Estimates for ideal, clean interfaces

ML-predicted r²SCAN+rVV10 predicts that Ni(111) on CoSi(001) (FeSi structure) (remark: this method has passed no lab check, and failed one on pairs that react) has an interfacial work of separation of 3.96 J/m².
ML-predicted r²SCAN+rVV10 gives a film of Ba2HfS4(001) [I4/mmm] on BaWO4(001) [I41/a] an interfacial work of separation of 0.52 J/m².
ML-predicted r²SCAN+rVV10 gives a film of BeF2(10-11) [P3121] on InSb(110) [F-43m] an interfacial work of separation of 0.54 J/m².
ML-predicted r²SCAN+rVV10 predicts that a film of V2AlC(0001) [P63/mmc] on Cu2ZnGeS4(110) [I-42m] (remark: this method failed a lab check: work of separation) has an interfacial work of separation of 2.1 J/m².
ML-predicted r²SCAN+rVV10 predicts that a film of Cd(0001) [P63/mmc] on Te(10-10) [P3121] (remark: this method failed a lab check: work of separation) has an interfacial work of separation of 0.49 J/m².
ML-predicted r²SCAN+rVV10 predicts that a film of LaBi(100) [Fm-3m] on Ti5Se4(100) [I4/m] has an interfacial work of separation of 0.68 J/m².
ML-predicted r²SCAN+rVV10 gives a film of V2GaC(0001) [P63/mmc] on SnWO4(010) [Pnna] (remark: this method failed a lab check: work of separation) an interfacial work of separation of 1.38 J/m².
ML-predicted r²SCAN+rVV10 gives a film of ScPt(110) [Pm-3m] on KCl(100) [Fm-3m] (remark: this method failed a lab check: work of separation) an interfacial work of separation of 0.4 J/m².
ML-predicted r²SCAN+rVV10 gives a film of Pd2Si(10-10) [P-62m] on BiPO4(10-10) [P3121] (remark: this method failed a lab check: work of separation) an interfacial work of separation of 1.07 J/m².
ML-predicted r²SCAN+rVV10 predicts that a film of FeRh(110) [Pm-3m] on Sr3SiO(100) [Pnma] (remark: this method failed a lab check: work of separation) has an interfacial work of separation of 1.53 J/m².
ML-predicted r²SCAN+rVV10 predicts that a film of YAg(111) [Pm-3m] on Al5C3N(0001) [P63/mmc] (remark: this method failed a lab check: work of separation) has an interfacial work of separation of 1.43 J/m².
ML-predicted r²SCAN+rVV10 predicts that a film of PtTe2(0001) [P-3m1] on W(100) [Pm-3n] has an interfacial work of separation of 2.53 J/m².
ML-predicted r²SCAN+rVV10 predicts that Pnma Ni2Ge(001) on I4/m Nb21S8(110) has an interfacial work of separation of 4.71 J/m².
ML-predicted r²SCAN+rVV10 gives a film of TiAl(001) [P4/mmm] on CeO2(111) [Fm-3m] (remark: this method failed a lab check: work of separation) an interfacial work of separation of 3.17 J/m².
ML-predicted r²SCAN+rVV10 predicts that a film of LiGa(110) [Fd-3m] on MgRh2O4(110) [Fd-3m] (remark: this method failed a lab check: work of separation) has an interfacial work of separation of 3.4 J/m².
ML-predicted r²SCAN+rVV10 predicts that a film of GaS(0001) [P63/mmc] on InAs(110) [F-43m] has an interfacial work of separation of 0.21 J/m².